Estimated by a model fitted to DFT

At the ML-predicted r²SCAN+rVV10 level, hexagonal WN (10-10) grown on L12 VIr3 (100) shows a work of separation per unit area of 3.5 J m-2.
At the ML-predicted r²SCAN+rVV10 level, loellingite FeAs2 (010) grown on α-CdP2 (010) shows a work of separation per unit area of 0.58 J m-2.
According to ML-predicted r²SCAN+rVV10, a film of Pb (001) on W2C (111) (remark: this method has passed no lab check, and failed one on pairs that react) has an interface separation energy of 2.02 J m-2.
At the ML-predicted r²SCAN+rVV10 level, tetragonal Pt3Ge (112) grown on orthorhombic perovskite SrRuO3 (100) shows a work of separation per unit area of 2.59 J m-2.
At the ML-predicted r²SCAN+rVV10 level, cubic KMgF3 (100) grown on tetragonal MgAs4 (100) shows a work of separation per unit area of 0.33 J m-2.
According to ML-predicted r²SCAN+rVV10, orthorhombic Ta3S2 (010) grown on orthorhombic Y3Ge5 (011) has a work of separation per unit area of 0.83 J m-2.
At the ML-predicted r²SCAN+rVV10 level, cubic MgAu (100) grown on hexagonal Hf3Al3C5 (0001) shows a work of separation per unit area of 2.69 J m-2.
According to ML-predicted r²SCAN+rVV10, cubic Ir (111) grown on tetragonal NbPd3 (101) has a work of separation per unit area of 5.5 J m-2.
According to ML-predicted r²SCAN+rVV10, P-4m2 InGaAs2(100) [zincblende (110)] on Fddd Sc2Te3(001) has a work of separation per unit area of 0.98 J m-2.
According to ML-predicted r²SCAN+rVV10, corundum-type Mg4Nb2O9 (0001) grown on SiO2 (101) [I-42d] has a work of separation per unit area of 1.34 J m-2.
According to ML-predicted r²SCAN+rVV10, P42/mnm CrO2(110) on Fm-3m SrF2(110) (remark: this method failed a lab check: work of separation) has a work of separation per unit area of 0.51 J m-2.
At the ML-predicted r²SCAN+rVV10 level, a film of CuZn (110) on W-terminated W2B (001) (remark: this method has passed no lab check, and failed one on pairs that react) shows an interface separation energy of 3.99 J m-2.
At the ML-predicted r²SCAN+rVV10 level, B2 HoRh (110) grown on monoclinic TaTe2 (20-1) shows a work of separation per unit area of 1.52 J m-2.
According to ML-predicted r²SCAN+rVV10, a film of Ta (110) on V2C (110) (remark: this method has passed no lab check, and failed one on pairs that react) has an interface separation energy of 4.71 J m-2.
According to ML-predicted r²SCAN+rVV10, Pmc21 AlInN2(100) [wurtzite (11-20)] on F-43m TiNiSn(110) has a work of separation per unit area of 2.48 J m-2.
At the ML-predicted r²SCAN+rVV10 level, cubic V3Ge (110) grown on orthorhombic Ag2BaSnS4 (001) (remark: this method failed a lab check: work of separation) shows a work of separation per unit area of 3.2 J m-2.